Estimates for ideal, clean interfaces

When MoO2(010) [P21/c] deposited on SnS2(0001) [P-3m1] is calculated with estimated r2SCAN+rVV10 (remark: this method failed a lab check: work of separation), the work of separation is 0.2 J/m².

We ran estimated r2SCAN+rVV10 on YZn(110) [Pm-3m] deposited on BN(100) [F-43m] (remark: this method failed a lab check: work of separation) and found that its work of separation is 3 J/m².

When ScPd3(110) [Pm-3m] deposited on SnS(100) [Pnma] is calculated with estimated r2SCAN+rVV10 (remark: this method failed a lab check: work of separation), the work of separation is 1.8 J/m².

When Mo2N(001) [I41/amd] deposited on Si3N4(11-20) [P63/m] is calculated with estimated r2SCAN+rVV10 (remark: this method failed a lab check: work of separation), the work of separation is 2.3 J/m².

We ran estimated r2SCAN+rVV10 on Pd3S(001) [Cmcm] deposited on CaMg2Sb2(10-11) [P-3m1] (remark: this method failed a lab check: work of separation) and found that its work of separation is 1.9 J/m².

When Ba2Nb5O9(001) [P4/mmm] deposited on IrAs3(100) [Im-3] is calculated with estimated r2SCAN+rVV10 (remark: this method failed a lab check: work of separation), the work of separation is 1.3 J/m².

When Cmcm Hf3AlN(001) on Pm-3m ScRh3(110) is calculated with estimated r2SCAN+rVV10, the work of separation is 4.8 J/m².

When a Sr(111)/SrHfO3(001) stack is calculated with estimated r2SCAN+rVV10 (remark: this method failed a lab check: a work of adhesion's change between two substrates), the work of separation is 0.9 J/m².

When TaSi2(10-10) [P6422] deposited on W(100) [Im-3m] is calculated with estimated r2SCAN+rVV10, the work of separation is 5.3 J/m².

When NiGe(101) [Pnma] deposited on Zr3AlN(001) [Cmcm] is calculated with estimated r2SCAN+rVV10, the work of separation is 3.3 J/m².

When Ar(110) [Fm-3m] deposited on InNbO4(110) [P2/c] is calculated with estimated r2SCAN+rVV10, the work of separation is 0.2 J/m².

We ran estimated r2SCAN+rVV10 on Hf3Si2(100) [P4/mbm] deposited on NbP(103) [I41md] and found that its work of separation is 3.2 J/m².

When Ni3B(010) [Pnma] deposited on PdSi(111) [Pnma] is calculated with estimated r2SCAN+rVV10, the work of separation is 4.7 J/m².

When PtTe2(0001) [P-3m1] deposited on LaPb3(111) [Pm-3m] is calculated with estimated r2SCAN+rVV10, the work of separation is 0.8 J/m².

When Mo2C(101) [Pbcn] deposited on Ti2AlN(0001) [P63/mmc] is calculated with estimated r2SCAN+rVV10, the work of separation is 4.9 J/m².

When Pm-3m ErMg(100) on I4/mcm Ta2B(001) is calculated with estimated r2SCAN+rVV10, the work of separation is 3.5 J/m².